Values estimated by a neural network:

ML-r2SCAN+rVV10 gives the (100) Mg2HgSe3 surface in Imm2, No. 44 (from the bulk band edges) a valence band maximum below the vacuum level of 6.22 eV.
ML-r2SCAN meta-GGA predicts that the (20-1) Ba2As2O2Se3 surface in C2/m, No. 12 (from the bulk band edges) has a valence band maximum below the vacuum level of 4.68 eV.
ML-HSE06 hybrid DFT predicts that the (001) Ga13As5O32 surface in P-1, No. 2 (from the bulk band edges) has a valence band maximum below the vacuum level of 8.83 eV.
ML-HSE06 hybrid DFT gives the (100) surface of Li4TeO5 in C2/c (from the bulk band edges) a valence band maximum below the vacuum level of 6.83 eV.
ML-r2SCAN meta-GGA predicts that the (01-18) surface of Fe2SiO4 in R3m (from the bulk band edges) has a valence band maximum below the vacuum level of 4.84 eV.
ML-r2SCAN meta-GGA gives the (001) surface of Bi2(MoO4)3 in C2/c (from the bulk band edges) a valence band maximum below the vacuum level of 7.57 eV.
ML-HSE06 hybrid DFT predicts that the (010) Sn(AlF4)F surface in C2/c, No. 15 (from the bulk band edges) has a valence band maximum below the vacuum level of 7.12 eV.
ML-HSE06 hybrid DFT gives the (01-1) Cu9O2(NO4)4(OH)2 surface in P-1, No. 2 (from the bulk band edges) a valence band maximum below the vacuum level of 7.81 eV.
ML-r2SCAN+rVV10 predicts that the (20-1) Tb2In2SnAu2S9 surface in P2_1, No. 4 (from the bulk band edges) (remark: 4f levels left out) has a valence band maximum below the vacuum level of 6.17 eV.
ML-r2SCAN meta-GGA gives the (10-11) surface of KLaO2 in R-3m (from the bulk band edges) a valence band maximum below the vacuum level of 3.56 eV.
ML-r2SCAN meta-GGA predicts that the (100) AuGeNbO5 surface in Pbca, No. 61 (from the bulk band edges) has a valence band maximum below the vacuum level of 6.22 eV.
ML-r2SCAN+U predicts that the (010) Ba2Fe7O18 surface in P-1, No. 2 (from the bulk band edges) has a valence band maximum below the vacuum level of 5.77 eV.
ML-r2SCAN meta-GGA predicts that the (101) CaSi(PO4)2 surface in C2/m, No. 12 (from the bulk band edges) has a valence band maximum below the vacuum level of 8.15 eV.
ML-r2SCAN+U gives the (100) CuFe2Mo3O12 surface in P-1, No. 2 (from the bulk band edges) a valence band maximum below the vacuum level of 5.85 eV.
ML-HSE06 hybrid DFT predicts that the (1-10) Mg3MoN4 surface in P1, No. 1 (from the bulk band edges) has a valence band maximum below the vacuum level of 5.11 eV.
ML-r2SCAN meta-GGA predicts that the (110) surface of BeO in F-43m (from the bulk band edges) has a valence band maximum below the vacuum level of 7.86 eV.
ML-r2SCAN+rVV10 predicts that the (100) surface of BaNbF6 in C2/m (from the bulk band edges) has a valence band maximum below the vacuum level of 4.18 eV.
ML-HSE06 hybrid DFT predicts that the (010) surface of Sc2GeS5 in Pmm2 (from the bulk band edges) has a valence band maximum below the vacuum level of 7.07 eV.
ML-HSE06 hybrid DFT predicts that the (001) LaOI surface in P4/nmm, No. 129 (from the bulk band edges) has a valence band maximum below the vacuum level of 7.13 eV.
ML-HSE06 hybrid DFT predicts that the (001) ZnSnSiO5 surface in Pcca, No. 54 (from the bulk band edges) has a valence band maximum below the vacuum level of 8.80 eV.
ML-HSE06 hybrid DFT gives the (010) Y2Zr2O7 surface in Cmc2_1, No. 36 (from the bulk band edges) a valence band maximum below the vacuum level of 7.76 eV.
ML-r2SCAN+rVV10 predicts that the (-111) C12H10Ho2O16 surface in P-1, No. 2 (from the bulk band edges) (remark: 4f levels left out) has a valence band maximum below the vacuum level of 6.93 eV.
ML-r2SCAN meta-GGA gives the (001) Ca3Sb2O6 surface in P-1, No. 2 (from the bulk band edges) a valence band maximum below the vacuum level of 4.98 eV.
ML-HSE06 hybrid DFT gives the (001) KB2CuS4 surface in Cmcm, No. 63 (from the bulk band edges) a valence band maximum below the vacuum level of 5.26 eV.